Machine-learning estimates, not calculations

Crystal; System; Method; Remark; Transition level above valence band (0/-1) [eV]
4H-SiC; nearest-neighbor pair of germanium in place of one silicon atom and gallium in place of one carbon atom; surrogate HSE06; shallow levels aren't counted; 1.29